Values estimated by a neural network for known or invented materials.

We ran ML-r²SCAN+U and HSE06 on CaVF$_5$ (calcium vanadium fluoride) (space group P2$_1$/c) and found that its electronic dipole polarizability is 6.48 Å³ per formula unit.